Estimates from a network trained on simulations (not simulated directly)

amorphous silicon niobium boron oxide (Si0.45Nb0.31B0.24O2.035)
functional: ML-r²SCAN+rVV10
remark: a learned potential made the glass
Young's modulus E: 51.0 GPa